Formula & Theory & Mass per unit volume [g/cm³] \\
\hline
a-Ga$_{52}$Ge$_{21}$Te$_{27}$ & an ML model of a learned potential & 5.03 \\